Calculated results with some random noise added

- β-Ga2O3, aluminum on the gallium site next to substitutional sulfur on the oxygen sublattice: approximate HSE06 (remark: the host may rearrange around Al_Ga–S_O(+4)) (+4/+2) level measured from the valence band maximum 1.14 eV
- Hf0.5Zr0.5O2 in hafnia's polar orthorhombic form, with Hf and Zr in alternate (001) planes, Sr_Hf-H_i complex: approximate HSE06 (remark: the host may rearrange around Sr_Hf–H_i(+2); the host may rearrange around Sr_Hf–H_i(+1)) ε(+2/+1) above the valence band maximum 0.58 eV
- β-Si3N4 (P63/m), nearest-neighbor pair of a V_N vacancy and Al substituting for Si: approximate HSE06 (remark: at or just beyond a band edge in HSE06) -2/-3 level relative to the VBM 6.13 eV
- hexagonal La2O3, Si on the La site beside Al at a La site: approximate HSE06 thermodynamic +1/-1 level above the valence band 4.83 eV
- alpha-quartz SiO2 (P3221), C_Si-Na_i pair: approximate HSE06 (remark: C_Si–Na_i can rearrange into a lower defect) (+1/0) level measured from the valence band maximum 5.96 eV
- rutile SnO2 (P42/mnm), antimony in place of one tin atom next to zinc in place of one tin atom: approximate HSE06 ε(+2/+1) − E_V 0.56 eV
- monoclinic HfO2, C on O's site next to Y on Hf's site: approximate HSE06 ε(0/-2) referenced to the valence band edge 3.4 eV
- α-Al2O3, C on O's site next to Ca on Al's site: approximate HSE06 (remark: C_O–Ca_Al(-3) has rearranged away from the named sites) thermodynamic -2/-3 level above the valence band 5.1 eV
- zinc-blende InP, Se_P substitution paired with a vacancy on the In site: approximate HSE06 (remark: Se_P–v_In(+1) can rearrange into a lower defect; Se_P–v_In can rearrange into a lower defect) thermodynamic +1/0 level above the valence band 0.24 eV
- 4H-SiC, complex of substitutional O on the C sublattice and interstitial F: approximate HSE06 (remark: at or just beyond a band edge in HSE06) ε(0/-1) above the valence band maximum 3.25 eV
- zinc-blende SiGe (F-43m), single As atom replacing Si in the first coordination shell of the Sb-on-Si substitution, an ordered alloy: approximate HSE06 transition level for +2/+1 relative to the VBM 0.77 eV
- rutile GeO2, As on Ge's site next to a vacancy of O: approximate HSE06 ε(+3/+1) referenced to the valence band edge 1.55 eV
- zircon, ZrSiO4, H atom at an interstitial site beside a H atom at an interstitial site: approximate HSE06 transition level for 0/-2 relative to the VBM 5.69 eV
- wurtzite GaN (P63mc), F interstitial beside Ge on the Ga site: approximate HSE06 position of the +2/0 level above the VBM 0.24 eV
- wurtzite AlN, first-neighbour pair formed by the Sc_Al substitutional defect and the C_N substitutional defect: approximate HSE06 (remark: C_N–Sc_Al(+4) may not be converged) position of the +4/+3 level above the VBM -0.17 eV
- wurtzite BeO (P63mc), complex of B on the Be site and B at a Be site: approximate HSE06 (remark: the host may rearrange around B_Be–B_Be(-4); B_Be–B_Be(-4) may not be converged) energy of the -2/-4 transition above the valence band top 7.38 eV
- hafnon, HfSiO4, nearest-neighbor pair of interstitial H and F replacing an O atom: approximate HSE06 (remark: the host may rearrange around F_O–H_i(-2); some electrons of F_O–H_i(-4) may be the host's own) transition level above valence band (-2/-4) 7.29 eV
- bixbyite In2O3 (Ia-3), V_O-H_i pair: approximate HSE06 (remark: the atom fills the vacancy) position of the +3/+1 level above the VBM 2.37 eV
- monoclinic ZrO2 (P21/c), Ca on the Zr sublattice with substitutional N on the O site as its nearest neighbour: approximate HSE06 (remark: Ca_Zr–N_O(-1) has rearranged away from the named sites; the host may rearrange around Ca_Zr–N_O(-1)) -1/-3 charge-state transition energy above the VBM 2.31 eV
- crystalline InGaZnO4, with Ga and Zn ordered in rows, single Si atom replacing Ga as a nearest neighbour of the Li_Zn substitutional defect: approximate HSE06 thermodynamic charge transition level (+1/0) from the valence band -0.15 eV